hexagonal AlB2(10-12) contact on rock-salt CdO(100) | ML-r²SCAN+rVV10 with HSE06 band edges (remark: this method failed a lab check) | p-SBH: 2.07 eV
P63/mcm Zr5Si3(10-10) on P212121 GeF2(101) | ML-r²SCAN+rVV10 with HSE06 band edges (remark: this method failed a lab check) | p-SBH: 3.11 eV
I4/mcm Ta2B(001) on P-62m CaAgP(10-10) | ML-r²SCAN+rVV10 with HSE06 band edges (remark: this method failed a lab check) | p-SBH: 0.24 eV
monoclinic Hf2Te(100) contact on trigonal SiO2(10-10) | ML-r²SCAN+rVV10 with HSE06 band edges (remark: this method failed a lab check) | p-SBH: 5.18 eV